# Neural-network predictions

| compound | theory | ideal work of separation (unrelaxed) [J m-2] |
|---|---|---|
| GaTe monolayer in contact with W (110) | ML-r2SCAN+rVV10 | 1.35 |
| α-In2Se3 monolayer (octahedral In down) in contact with Mo (110) | ML-r2SCAN+rVV10 | 5.16 |
| monolayer Bi2Te3 on ZrC(100) | ML-r2SCAN+rVV10 | 0.51 |
| ZrNCl monolayer in contact with PdBi2 | ML-r2SCAN+rVV10 | 0.29 |
| HfSe2 monolayer in contact with VN (100) | ML-r2SCAN+rVV10 | 0.64 |
| BiOBr monolayer in contact with Bi (01-12) | ML-r2SCAN+rVV10 | 0.25 |
| InSe monolayer in contact with MoSi2 (110) | ML-r2SCAN+rVV10 | 0.79 |
| ZrSe2 monolayer in contact with Au (100) | ML-r2SCAN+rVV10 | 0.75 |
| monolayer ZrNCl on TaSe2 | ML-r2SCAN+rVV10 | 0.23 |
| GaS monolayer in contact with Fe (110) | ML-r2SCAN+rVV10 | 1.14 |
| monolayer ZrSe3 on Nb2CS2 | ML-r2SCAN+rVV10 | 0.33 |
| monolayer MoS2 on Ti2CCl2 | ML-r2SCAN+rVV10 | 0.30 |
| PtTe2 monolayer in contact with V (110) | ML-r2SCAN+rVV10 | 2.19 |
| monolayer phosphorene on HfSiS | ML-r2SCAN+rVV10 | 0.31 |
| PbI2 monolayer in contact with 1T-TaSe2 | ML-r2SCAN+rVV10 | 0.21 |
| MoSSe monolayer (S side down) in contact with Mg (10-10) | ML-r2SCAN+rVV10 | 0.71 |
| HfS2 monolayer in contact with Ti (10-10) | ML-r2SCAN+rVV10 | 3.45 |
| Bi2Se3 monolayer in contact with W (100) | ML-r2SCAN+rVV10 | 5.32 |
| WS2 monolayer in contact with Rh (111) | ML-r2SCAN+rVV10 | 1.45 |
| monolayer HfS2 on HfTe2 | ML-r2SCAN+rVV10 | 0.22 |
| ZrS3 monolayer in contact with As (0001) | ML-r2SCAN+rVV10 | 0.30 |
| WS2 monolayer in contact with As (0001) | ML-r2SCAN+rVV10 | 0.27 |
| BiOBr monolayer in contact with Ir (100) | ML-r2SCAN+rVV10 | 0.71 |
| phosphorene monolayer in contact with As (0001) | ML-r2SCAN+rVV10 | 0.31 |